Rough figures, taken from calculations and perturbed at random.

Property: change in band lineup (AlAs minus GaAs); system: Sb replacing As at the interface between AlAs and the GaAs(001) substrate (areal density 1.56 × 10¹⁴ cm⁻²); approximate HSE06 value: about -0.01 eV.
For reference, the approximate HSE06 + spin-orbit coupling valence band offset (Ge relative to Si$_{0.59375}$Ge$_{0.34375}$Sn$_{0.0625}$) for the Ge/Si$_{0.59375}$Ge$_{0.34375}$Sn$_{0.0625}$ heterojunction on a (001) Ge substrate is about 0.41 eV.
[approximate r2SCAN] The minimum segregation energy for Zr in Cu at 500 K is -1.03 eV.
The entry for Ga-site B adjacent to an As vacancy in zinc-blende GaAs (remark: B_Ga–v_As can rearrange into a lower defect) records the approximate HSE06 metastable (1+/0) thermodynamic transition level below the conduction band edge as 0.57 eV.
For Na_i at the Si$_{0.5}$Ge$_{0.5}$/Si(001) heterointerface (areal density 1.69 × 10¹⁴ cm⁻²) (remark: the alloy is an ordered stand-in), the transfer energy from bulk Si to bulk Si$_{0.5}$Ge$_{0.5}$ expected from approximate HSE06 is -0.14 eV.
This section concerns vacancy-assisted diffusion of substitutional As on Si sites in orthorhombic NiSi (Pnma, No. 62), whose three-dimensional diffusion barrier (upper limit) in approximate r2SCAN is about 1.83 eV.
